Surrogate-model predictions

I4/mcm Ta2Ni(211) on Pbam Y4C5(110); estimated r2SCAN+rVV10; work of separation per unit area 3.31 J m-2
cubic SrPd2(111) deposited on cubic V3Ge(110); estimated r2SCAN+rVV10; work of separation per unit area 2.74 J m-2